MgAu$_{2}$F$_{8}$ (No. 14) was studied in ML-r²SCAN shifted to the HSE06 gap, where its V-number equals 36.6.
Within ML-r²SCAN shifted to the HSE06 gap, RbKPuO$_{3}$ (No. 11) is found to have a V-number of 14.2.